Task: estimate the ML-r²SCAN+rVV10 with HSE06 band edges result for a film of trigonal PtSe₂ (0001) on orthorhombic MgGeN₂ (010) (remark: this method failed a lab check).
Answer: electron barrier 2.44 eV

Q: What does ML-r²SCAN+rVV10 with HSE06 band edges give for P-62m Pd2Si(10-10) on I4/mmm Ba2PbO4(112) (remark: this method failed a lab check)?
A: The electron barrier is -0.04 eV.

Task: estimate the ML-r²SCAN+rVV10 with HSE06 band edges result for Pm-3m LaSn3(110) on P21/c Pb2O3(100) (remark: this method failed a lab check).
Answer: electron barrier 0.24 eV

Task: estimate the ML-r²SCAN+rVV10 with HSE06 band edges result for a film of cubic V₃Sn (100) on cubic HfO₂ (111) (remark: this method failed a lab check).
Answer: electron barrier 1.32 eV

Task: estimate the ML-r²SCAN+rVV10 with HSE06 band edges result for a film of bcc Cs (110) on cubic SiC₂N₄ (111) (remark: this method failed a lab check).
Answer: electron barrier 1.83 eV

Task: estimate the ML-r²SCAN+rVV10 with HSE06 band edges result for Pm-3m PdCu3(110) on I222 Ag2BaSnS4(100) (remark: this method failed a lab check).
Answer: electron barrier 1.08 eV

Task: estimate the ML-r²SCAN+rVV10 with HSE06 band edges result for a film of monoclinic TaS₃ (102̄) on cubic BAs (111)A, lattice match 2 (remark: this method failed a lab check).
Answer: electron barrier 1.11 eV

Task: estimate the ML-r²SCAN+rVV10 with HSE06 band edges result for a film of C15 ScNi₂ (100) on hexagonal AlN (101̄0) (remark: this method failed a lab check).
Answer: electron barrier 2.68 eV

Q: What does ML-r²SCAN+rVV10 with HSE06 band edges give for a film of orthorhombic Ni₂Ge (001) on monoclinic Ag₂SiS₃ (001) (remark: this method failed a lab check)?
A: The electron barrier is 1.15 eV.

Q: What does ML-r²SCAN+rVV10 with HSE06 band edges give for Fm-3m YP(100) on Pbca HfO2(010) (remark: this method failed a lab check)?
A: The electron barrier is 1.86 eV.

Task: estimate the ML-r²SCAN+rVV10 with HSE06 band edges result for a film of monoclinic TiO (201̄) on hexagonal GaN (112̄0) (remark: this method failed a lab check).
Answer: electron barrier 0.65 eV

Task: estimate the ML-r²SCAN+rVV10 with HSE06 band edges result for Pm-3m YPt3(110) on I4/mmm Ba2ZnN2(101) (remark: this method failed a lab check).
Answer: electron barrier 0.09 eV

Task: estimate the ML-r²SCAN+rVV10 with HSE06 band edges result for I41md NbAs(101) on P21/c Sr2B2O5(001) (remark: this method failed a lab check).
Answer: electron barrier 1.75 eV

Task: estimate the ML-r²SCAN+rVV10 with HSE06 band edges result for Fd-3m NdPt2(111) on I-42d CaGeN2(110) (remark: this method failed a lab check; 4f levels left out).
Answer: electron barrier 2.14 eV

Q: What does ML-r²SCAN+rVV10 with HSE06 band edges give for a film of fcc Au (100) on orthorhombic Zn₂SnO₄ (001) [spinel (100)] (remark: this method failed a lab check)?
A: The electron barrier is 0.71 eV.

Q: What does ML-r²SCAN+rVV10 with HSE06 band edges give for a film of A15 Nb₃Te (110) on rhombohedral Bi₂Se₃ (0001) (remark: this method failed a lab check)?
A: The electron barrier is -0.51 eV.

Task: estimate the ML-r²SCAN+rVV10 with HSE06 band edges result for a film of tetragonal YSi₂ (001) on orthorhombic PbZrO₃ (100) (remark: this method failed a lab check).
Answer: electron barrier 1.80 eV

Q: What does ML-r²SCAN+rVV10 with HSE06 band edges give for a film of trigonal Sb₂Te (0001) on cubic RbHgF₃ (110) (remark: this method failed a lab check)?
A: The electron barrier is 0.26 eV.

Task: estimate the ML-r²SCAN+rVV10 with HSE06 band edges result for R-3m Bi3Se4(0001) on C2/c Bi2Se3O10(11-1) (remark: this method failed a lab check).
Answer: electron barrier 1.58 eV

Task: estimate the ML-r²SCAN+rVV10 with HSE06 band edges result for a film of hexagonal WN (101̄0) on cubic CsPbBr₃ (100) (remark: this method failed a lab check).
Answer: electron barrier 0.91 eV

Task: estimate the ML-r²SCAN+rVV10 with HSE06 band edges result for a film of bcc Ta (110) on monoclinic SrSiO₃ (100) (remark: this method failed a lab check).
Answer: electron barrier 1.54 eV

Task: estimate the ML-r²SCAN+rVV10 with HSE06 band edges result for a film of orthorhombic NiGe (101) on tetragonal ScPO₄ (110) (remark: this method failed a lab check).
Answer: electron barrier 2.07 eV

Task: estimate the ML-r²SCAN+rVV10 with HSE06 band edges result for a film of fluorite-type PrH₂ (111) on rhombohedral BaGeF₆ (112̄0) (remark: this method failed a lab check; 4f levels left out).
Answer: electron barrier 0.78 eV

Q: What does ML-r²SCAN+rVV10 with HSE06 band edges give for Fm-3m Rh(110) on C2/m Ga2O3(100) (remark: this method failed a lab check)?
A: The electron barrier is 0.52 eV.

Task: estimate the ML-r²SCAN+rVV10 with HSE06 band edges result for a film of rock-salt NdTe (100) on cubic CeO₂ (111) (remark: this method failed a lab check; 4f levels left out).
Answer: electron barrier 0.72 eV

Q: What does ML-r²SCAN+rVV10 with HSE06 band edges give for a film of fcc Pb (111) on tetragonal AgLaOS (102) (remark: this method failed a lab check)?
A: The electron barrier is 0.90 eV.

Q: What does ML-r²SCAN+rVV10 with HSE06 band edges give for a film of cubic Ir (100) on c-BN (110) (remark: this method failed a lab check)?
A: The electron barrier is 3.30 eV.

Task: estimate the ML-r²SCAN+rVV10 with HSE06 band edges result for a film of tetragonal MoO₂ (001) on orthorhombic GeAsSe (001) (remark: this method failed a lab check).
Answer: electron barrier 0.63 eV

Q: What does ML-r²SCAN+rVV10 with HSE06 band edges give for a film of CsCl-type NdZn (110) on rhombohedral RbTmO₂ (101̄4) (remark: this method failed a lab check; 4f levels left out)?
A: The electron barrier is 1.03 eV.

Q: What does ML-r²SCAN+rVV10 with HSE06 band edges give for P63/mmc C(0001) on Fddd BaAu2P4(001) (remark: this method failed a lab check)?
A: The electron barrier is 0.42 eV.

Q: What does ML-r²SCAN+rVV10 with HSE06 band edges give for a film of anti-ThCr2Si2-type La₂BiO₂ (101) on cubic LaN (100) (remark: this method failed a lab check)?
A: The electron barrier is -0.32 eV.

Q: What does ML-r²SCAN+rVV10 with HSE06 band edges give for a film of cubic YZn (110) on tetragonal SnO (001) (remark: this method failed a lab check)?
A: The electron barrier is -0.23 eV.